{"formula": "GeIn2SbTa4", "sg": "P-6m2, hexagonal", "xc": "ML-r²SCAN", "predicted band gap with spin-orbit coupling [eV]": 0.00}
{"formula": "Ag6Ba3Cl10F6V3", "sg": "R3, rhombohedral", "case": "300 K", "xc": "ML-r²SCAN", "median lifetime (heat carriers) [ps]": 4.9}
{"formula": "AlCa2FO3", "sg": "P21/c, monoclinic", "xc": "ML-r²SCAN", "strongest infrared line [cm-1]": 682}
{"formula": "AuLa3Ru", "sg": "C2/m, monoclinic", "xc": "ML-r²SCAN", "resistivity times mean free path [×10⁻¹⁶ Ω m²]": 29.2}
{"formula": "CeY2SnN", "sg": "P42/mmc", "xc": "ML-r²SCAN", "interband ε2 (3 eV)": 11.5}
{"formula": "BiGa7MnS6Te4", "sg": "Pnc2, orthorhombic", "case": "300 K", "xc": "ML-r²SCAN", "lattice thermal conductivity in 100 nm grains [W/(m K)]": 1.78}
{"formula": "ordered Hg0.5Zn0.5As", "sg": "P42/m, tetragonal", "xc": "ML-r²SCAN+rVV10 and r²SCAN", "strongest infrared line [cm-1]": 181}
{"formula": "Cu6S8Sn3Te4Zn3", "sg": "Cm, monoclinic", "case": "H interstitial defect, at the chemical potential limit most favorable to the defect", "xc": "ML-r²SCAN with HSE06 band edges", "remark": "further charges may be stable", "formation energy with Fermi level at valence band top (charge 0) [eV]": 1.78}